Estimates, from a fitted model

# ML-estimated lattice constant c [angstroms]; ML-estimated Young's modulus [gigapascals]
Rb2Ti2O9 (R3) = 8.65, 55
tetragonal Sr1.48Ba0.52CoO2Cu2S2 (I4/mmm, no. 139) = 19.42, 98
hexagonal CrAs0.39P0.61 (P63/mmc, no. 194) = 8.13, 215
rhombohedral DyInGa5 (R-3m, no. 166) = 14.64, 83
hexagonal Li0.1Zn0.9Ge1.09Ga0.91N3 (P63mc, no. 186) = 7.09, 242
rhombohedral Co3Sn2S1.01Se0.99 (R-3m, no. 166) = 15.20, 138
trigonal CuInTa2Se6 (P-31c, no. 163) = 12.15, 56
hexagonal MgReAl (P63/mmc, no. 194) = 7.87, 167
CsLiS (P4/nmm) = 7.60, 35.4
Tl3AsO3 (R3m) = 7.76, 23.0
Fe4CCl6O (R3m) = 9.82, 37.3
PrOsAsO (P4/nmm) = 7.86, 150
rhombohedral Ba0.9Ca0.1NaB9O15 (R3c, no. 161) = 16.13, 65
Cs2CuI4 (P4/mmm) = 13.49, 12.1
rhombohedral FeGeP3O11 (R-3c, no. 167) = 13.76, 121
hexagonal Lu3WO6Br3 (P63/m, no. 176) = 5.87, 106
Tb2Mn3Si5 (P4/mnc) = 5.01, 201
Zr4Mg2Co (I4/mcm) = 6.26, 95
tetragonal LiAl2F6 (P42nm, no. 102) = 7.18, 120
tetragonal AgTlC4O4 (I41/a, no. 88) = 10.64, 27.2
trigonal Co3.89Fe0.11Bi2O9 (P-3c1, no. 165) = 9.56, 129
TaNiAl (P63/mmc) = 7.16, 212
hexagonal BaSbS3 (P63/mmc, no. 194) = 12.07, 41.3
Sr3Sc2MoO9 (P-3m1) = 8.19, 203